These calculated values have been blurred a little, so none is exact

diamond cubic Si, Sn on Si's site next to a vacancy of Si by approximate HSE06 => binding energy of the complex formed via Sn_Si(0) + v_Si(-1) → Sn_Si–v_Si(-1) 1.42 eV
α-Al2O3, Cl on O's site next to a vacancy of O by approximate HSE06 => binding energy with pair and constituents neutral 1.52 eV
bixbyite In2O3 [Ia-3], substitutional hafnium on the indium sublattice next to zirconium replacing an indium atom by approximate HSE06 => binding energy at E_F = the conduction band's bottom -0.47 eV
wurtzite GaN [P63mc], Mn at a Ga site next to O in place of one N atom by approximate HSE06 => binding energy with the Fermi level at mid-gap 0.66 eV